Surrogate-model predictions

Formula, Symmetry, System, Theory, Result
BAs, F-43m, "substitutional Ni on the B sublattice diffusing with a B vacancy with charge +1, zinc-blende", estimated r2SCAN, energy barrier for diffusion (excluding formation) 3.2 eV
TiO2, P42/mnm, "interstitial P diffusion, rutile, charge -1", ML-r2SCAN, kinetic barrier to long-range diffusion 1.25 eV
SiC, -, "Cl atom at an interstitial site in the +3 charge state, 3C", ML-estimated r2SCAN, migration barrier 2.4 eV
HfO2, -, "C_Hf–V_Hf complex, q = -4, polar orthorhombic", surrogate r2SCAN, migration barrier 2.82 eV